# Approximate values from a learned model for possibly hypothetical materials (not calculations)

We ran ML-r²SCAN on C₁₅H₁₅NO₃ in Pnnm and found that its vibrational free energy at 298 K is 191 meV atom⁻¹.
When CaV₉Ga₅H₆F₂ in P-3m1 is calculated with ML-r²SCAN, the vibrational free energy at 298 K is 54 meV atom⁻¹.
When Ra₁₁V₆O₃ in I4/mcm is calculated with ML-r²SCAN, the vibrational free energy at 298 K is -67 meV atom⁻¹.
When Sr₂Co(SeO₃)₂Cl₂ in I-4 is calculated with ML-r²SCAN+U, the vibrational free energy at 298 K is 11 meV atom⁻¹.
When La₂PtSi in P2₁/m is calculated with ML-r²SCAN, the vibrational free energy at 298 K is -54 meV atom⁻¹.
When Pr₂Se₂Te in I4/mmm is calculated with ML-r²SCAN, the vibrational free energy at 298 K is -54 meV atom⁻¹.
When CaMnAl2O6 in R3 is calculated with ML-r²SCAN+U, the vibrational free energy at 298 K is 65 meV atom⁻¹.
When TaNb₇Bi₈O₃₂ in P-1 is calculated with ML-r²SCAN, the vibrational free energy at 298 K is 26 meV atom⁻¹.
We ran ML-r²SCAN+U on Ca2ScMoO6 in P21/c and found that its vibrational free energy at 298 K is 37 meV atom⁻¹.
We ran ML-r²SCAN on Mg₄P₆N₁₂Te in I-43m and found that its vibrational free energy at 298 K is 88 meV atom⁻¹.
When Sc3Mg2VS8 in R-3m is calculated with ML-r²SCAN, the vibrational free energy at 298 K is 6 meV atom⁻¹.
When NaAg(CO)₂ in C2/c is calculated with ML-r²SCAN, the vibrational free energy at 298 K is 44 meV atom⁻¹.